# Surrogate-model predictions for possibly hypothetical materials (not calculations)

Calculations on the interface of GaP0.1875Sb0.8125 with Al0.6875Ga0.3125As (substrate: AlAs0.4375P0.5625(001)) with ML-HSE06 + SOC (remark: this method failed a lab check) yield a conduction band step from GaP0.1875Sb0.8125 to Al0.6875Ga0.3125As of 0.07 eV.